Estimates for ideal, clean interfaces

When P42/mnm MgH2(100) on I41/a SrMoO4(101) is calculated with estimated r2SCAN+rVV10, the work of separation is 0.43 J/m².
When Ti3InN(100) (Pm-3m) with a TiRe(100) (Pm-3m) overlayer is calculated with estimated r2SCAN+rVV10, the work of separation is 5.28 J/m².
When Pb(110) (Fm-3m) with an Ir(111) (Fm-3m) overlayer is calculated with estimated r2SCAN+rVV10, the work of separation is 2.49 J/m².
When InSb(110) (F-43m) with a SnO2(110) (P4_2/mnm) overlayer is calculated with estimated r2SCAN+rVV10, the work of separation is 1.08 J/m².
When MgPdF6(01-12) (R-3) with an Al(111) (Fm-3m) overlayer is calculated with estimated r2SCAN+rVV10 (remark: this method failed a lab check: work of separation), the work of separation is 4.09 J/m².
When TiSi2(010) (Cmcm) with a NbIr(101) (P4/mmm) overlayer is calculated with estimated r2SCAN+rVV10, the work of separation is 4.48 J/m².
We ran estimated r2SCAN+rVV10 on Fm-3m Cu(111) on R-3m KNdS2(10-14) (remark: this method failed a lab check: work of separation) and found that its work of separation is 0.91 J/m².
When Ba3V2O8(0001) (R-3m) with an Ag2SeO4(001) (Fddd) overlayer is calculated with estimated r2SCAN+rVV10, the work of separation is 0.55 J/m².
When Li2Te(111) (Fm-3m) with a SrZn2P2(0001) (P-3m1) overlayer is calculated with estimated r2SCAN+rVV10, the work of separation is 0.56 J/m².
When Ta5Si3(110) (I4/mcm) with a TiAl(101) (P4/mmm) overlayer is calculated with estimated r2SCAN+rVV10, the work of separation is 3.92 J/m².
We ran estimated r2SCAN+rVV10 on ZnTiO3(0001) with an Y(0001) overlayer (remark: this method failed a lab check: a work of adhesion's change between two substrates) and found that its work of separation is 2.78 J/m².
When WB(001) (I4_1/amd) with a VB2(10-12) (P6/mmm) overlayer is calculated with estimated r2SCAN+rVV10, the work of separation is 4.71 J/m².
We ran estimated r2SCAN+rVV10 on ZrSi(001) (Cmcm) with a W5Si3(101) (I4/mcm) overlayer and found that its work of separation is 4.36 J/m².
We ran estimated r2SCAN+rVV10 on CsCl(110) (Pm-3m) with a Ba3TiS5(001) (I4/mcm) overlayer and found that its work of separation is 0.46 J/m².
We ran estimated r2SCAN+rVV10 on HfB2(0001) (P6/mmm) with a Ni3S2(10-11) (R32) overlayer and found that its work of separation is 3.93 J/m².
We ran estimated r2SCAN+rVV10 on YP(100) (Fm-3m) with a Fe(110) (Im-3m) overlayer and found that its work of separation is 2.37 J/m².
When P21/m ZrS3(001) on Cc Cu2SiS3(010) is calculated with estimated r2SCAN+rVV10, the work of separation is 0.28 J/m².
We ran estimated r2SCAN+rVV10 on Fd-3m YPt2(110) on P21/m HfSe3(001) (remark: this method failed a lab check: work of separation) and found that its work of separation is 1.74 J/m².
When AlAs(110) (F-43m) with a CuAl2(110) (I4/mcm) overlayer is calculated with estimated r2SCAN+rVV10 (remark: this method failed a lab check: work of separation), the work of separation is 1.15 J/m².
When Ca3SnO(100) (Pm-3m) with a Li2ZrF6(10-10) (P-31m) overlayer is calculated with estimated r2SCAN+rVV10, the work of separation is 0.69 J/m².
We ran estimated r2SCAN+rVV10 on Pd3Sn(111) (Pm-3m) with a V3Sn(110) (Pm-3n) overlayer and found that its work of separation is 4.03 J/m².
When K2O(111) (Fm-3m) with a Co2AlSi2(0001) (P-3m1) overlayer is calculated with estimated r2SCAN+rVV10 (remark: this method failed a lab check: work of separation), the work of separation is 0.65 J/m².
When Cs2GeF6(111) (Fm-3m) with a Zr2N2S(0001) (P6_3/mmc) overlayer is calculated with estimated r2SCAN+rVV10, the work of separation is 0.31 J/m².
We ran estimated r2SCAN+rVV10 on Bi2TeO5(100) (Aem2) with a LaH2(110) (Fm-3m) overlayer (remark: this method failed a lab check: work of separation) and found that its work of separation is 0.96 J/m².
We ran estimated r2SCAN+rVV10 on NaI(100) (Fm-3m) with a TaNi2(110) (I4/mmm) overlayer (remark: this method failed a lab check: work of separation) and found that its work of separation is 0.57 J/m².
When R-3c LaCuO3(11-20) on Pnma CaSnO3(100) is calculated with estimated r2SCAN+rVV10 (remark: this method failed a lab check: work of separation), the work of separation is 2.68 J/m².
When Pbam Y4C5(110) on I4/mmm Mn2Au(001) is calculated with estimated r2SCAN+rVV10, the work of separation is 2.37 J/m².
When LaCd(110) (Pm-3m) with a MoGe2(100) (Pnma) overlayer is calculated with estimated r2SCAN+rVV10, the work of separation is 2.52 J/m².
We ran estimated r2SCAN+rVV10 on BaB2Se6(001) (Cmce) with a PtSn(10-10) (P6_3/mmc) overlayer (remark: this method failed a lab check: work of separation) and found that its work of separation is 0.42 J/m².
We ran estimated r2SCAN+rVV10 on BaNb4O6(100) (P4/mmm) with a ZrNi3(10-10) (P6_3/mmc) overlayer and found that its work of separation is 3.31 J/m².
We ran estimated r2SCAN+rVV10 on VIr3(110) (Pm-3m) with a HfN(100) (Fm-3m) overlayer and found that its work of separation is 3.67 J/m².
When VRh3(111) (Pm-3m) with a Nb4O5(100) (P4_2/nmc) overlayer is calculated with estimated r2SCAN+rVV10, the work of separation is 3.77 J/m².